Predictions of a model fitted to DFT for real and hypothetical materials (not calculations).

When Al4SnS7 (Pc) (at 300 K) is calculated with ML-r2SCAN meta-GGA, the κ_lat without phonon-isotope scattering is 1.82 W m-1 K-1.
When ZrPtGe (F-43m) is calculated with ML-r2SCAN meta-GGA, the electron band mass is 0.91 m_e.